Estimated by a model fitted to DFT

orthorhombic RbO(013) covered by hexagonal MnSb(101̄0) by estimated r2SCAN+rVV10 (remark: this method failed a lab check: work of separation) → work of separation per unit area 0.35 J m⁻²
Fm-3m ScSe(100) on C2/c Cu6Sn5(001) by estimated r2SCAN+rVV10 → work of separation per unit area 1.07 J m⁻²
cubic YRh₂(111) covered by cubic YSb(100) by estimated r2SCAN+rVV10 → work of separation per unit area 2.08 J m⁻²
tetragonal MnPt(001) covered by orthorhombic CrB₄(101) by estimated r2SCAN+rVV10 → work of separation per unit area 3.86 J m⁻²
P63/mmc V2AlC(0001) on Cmcm VB(010) by estimated r2SCAN+rVV10 → work of separation per unit area 6.04 J m⁻²
Pm-3m NiAl(110) on Fm-3m LaSe(100) by estimated r2SCAN+rVV10 → work of separation per unit area 1.59 J m⁻²
Cmcm YGe(111) on I4/mcm CuAl2(101) by estimated r2SCAN+rVV10 → work of separation per unit area 2.08 J m⁻²
Pbcn MgTe2O5(001) on Fddd Sc2S3(001) by estimated r2SCAN+rVV10 → work of separation per unit area 0.81 J m⁻²